Estimated by a model fitted to DFT

| Crystal | Functional | Remark | Work of separation [J/m²] |
|---|---|---|---|
| TaN-terminated TaN(0001) (ε-TaN type) with a Rh(001) overlayer | estimated r²SCAN+rVV10 | this method has passed no lab check, and failed one on pairs that react | 3.25 |
| Cmcm LaRh(010) on Pm-3m PdCu3(100) | estimated r²SCAN+rVV10 | - | 2.52 |
| film of YZn(100) on TaP(103) | estimated r²SCAN+rVV10 | - | 3.1 |
| P63/mmc Ta2AlC(0001) on Fm-3m Rb2Te(111) | estimated r²SCAN+rVV10 | this method failed a lab check: work of separation | 0.99 |
| film of GeSe(100) on NaLuS2(0001) | estimated r²SCAN+rVV10 | - | 0.35 |
| film of CuS(0001) on SnTe(100) | estimated r²SCAN+rVV10 | this method failed a lab check: work of separation | 0.89 |
| film of MgAu(110) on TeO2(100) | estimated r²SCAN+rVV10 | this method failed a lab check: work of separation | 1.51 |
| film of Al(110) on Ti3B4(001) | estimated r²SCAN+rVV10 | - | 2.97 |
| film of Ti2Se(100) on Tb(10-11) | estimated r²SCAN+rVV10 | - | 2.9 |
| Pm-3n Nb3Ge(100) on Cmc21 WP2(010) | estimated r²SCAN+rVV10 | - | 3.62 |
| film of LaMg2(100) on AgGaSe2(101) | estimated r²SCAN+rVV10 | this method failed a lab check: work of separation | 2.21 |
| film of TaIr3(110) on Ag2BaS2(0001) | estimated r²SCAN+rVV10 | this method failed a lab check: work of separation | 2.29 |
| film of ZnSnP2(110) on InSe(0001) [P63/mmc] | estimated r²SCAN+rVV10 | - | 0.2 |
| film of Ti2InN(0001) on IrSi(011) | estimated r²SCAN+rVV10 | - | 4.79 |
| film of MgB2(10-10) on Ti3AlC(111) | estimated r²SCAN+rVV10 | - | 5.37 |
| film of VB2(10-12) on ScSe(100) | estimated r²SCAN+rVV10 | - | 2.14 |
| I4/mmm Ca4P2O(001) on I4/mmm Sr2ZnN2(001) | estimated r²SCAN+rVV10 | - | 0.68 |
| film of Co2AlSi2(01-11) on PbSe(100) | estimated r²SCAN+rVV10 | this method failed a lab check: work of separation | 0.94 |
| film of FeAl3Si2(001) on LaSF(001) | estimated r²SCAN+rVV10 | this method failed a lab check: work of separation | 0.97 |
| P41212 SiO2(101) on P-3m1 SrMg2Bi2(0001) | estimated r²SCAN+rVV10 | - | 1.97 |
| film of K3OI(110) on rhombohedral LaAlO3(10-14) | estimated r²SCAN+rVV10 | - | 0.4 |
| film of TaB(010) on Ag2ZnSiS4(010) | estimated r²SCAN+rVV10 | this method failed a lab check: work of separation | 2.49 |
| film of Ni2Si(001) on cubic C(110) | estimated r²SCAN+rVV10 | this method failed a lab check: work of separation | 4.31 |
| film of CuS(0001) on Nb5B6(010) | estimated r²SCAN+rVV10 | - | 3.8 |
| film of MnTe(10-12) on NaYS2(10-14) | estimated r²SCAN+rVV10 | - | 0.53 |
| film of YB2(11-20) on FePt(001) | estimated r²SCAN+rVV10 | - | 3.69 |
| Ta-terminated 211 MAX-type Ta2AlC(0001) with a Tl(0001) overlayer | estimated r²SCAN+rVV10 | this method has passed no lab check, and failed one on pairs that react | 2.17 |
| Pm-3n V3Sn(100) on Im-3m W(100) | estimated r²SCAN+rVV10 | - | 5.66 |
| film of NbGa3(112) on Y3Ge5(010) | estimated r²SCAN+rVV10 | - | 1.93 |
| film of Ta2O5(110) on RuSb2(110) | estimated r²SCAN+rVV10 | - | 0.61 |
| film of Cr(111) on Ni2B(110) | estimated r²SCAN+rVV10 | - | 5.52 |
| Nb(110) on Ga2O3(100) (β-gallia structure) | estimated r²SCAN+rVV10 | this method failed a lab check: a work of adhesion's change between two substrates | 1.66 |